Rough figures, taken from calculations and perturbed at random

- polar orthorhombic hafnium dioxide [Pca2₁], lanthanum substituting for hafnium: approximate HSE06 hybrid DFT acceptor ionization energy (0/−1) 0.97 eV
- corundum (aluminium oxide), pair made of carbon substituting for aluminum and carbon substituting for oxygen: approximate HSE06 hybrid DFT (remark: a level of C_Al–C_O may be missing) binding energy (neutral defects, positive = bound) 5.01 eV
- 4H-SiC [P63mc], P on Si's site next to interstitial C: approximate HSE06 hybrid DFT charge-state transition level (+2/+1) referenced to the VBM 0.6 eV
- α-quartz silicon dioxide [P3₂21], pair made of carbon substituting for oxygen and carbon substituting for oxygen: approximate HSE06 hybrid DFT (remark: the host may rearrange around C_O–C_O(+2)) charge-state transition level (+2/0) referenced to the VBM 1.65 eV
- wurtzite AlN [P63mc], Be on Al's site next to a vacancy of Al: approximate HSE06 hybrid DFT (remark: Be_Al–v_Al(-4) may not be converged; Be_Al–v_Al can rearrange into a lower defect; v_Al can rearrange into a lower defect) binding energy ((Be_Al–V_Al)⁻⁴ formed from Be_Al⁻¹ + V_Al⁻³, positive = bound) -1.33 eV
- GaN (gallium(III) nitride), pair made of boron substituting for gallium and scandium substituting for gallium: approximate HSE06 hybrid DFT charge-state transition level (+1/0) referenced to the VBM 0.23 eV
- β-gallia [C2/m], pair made of the oxygen self-interstitial and the oxygen self-interstitial: approximate HSE06 hybrid DFT binding energy ((Oᵢ–Oᵢ)⁺² formed from Oᵢ⁺¹ + Oᵢ⁺¹, positive = bound) -0.03 eV
- monoclinic ZrO2 [P21/c], Ge on Zr's site next to Nb on Zr's site: approximate HSE06 hybrid DFT binding energy ((Ge_Zr–Nb_Zr)⁻² formed from Ge_Zr⁻² + Nb_Zr⁰, positive = bound) -0.08 eV
- Y2O3 [Ia-3], B migration by the vacancy mechanism, bixbyite, on Y's site, paired with a vacancy of Y, charge -3: approximate r2SCAN meta-GGA 3D migration barrier 2.55 eV
- MgO (magnesia), pair made of nitrogen substituting for oxygen and nitrogen substituting for oxygen: approximate HSE06 hybrid DFT charge-state transition level (+2/−1) under the CBM 3.69 eV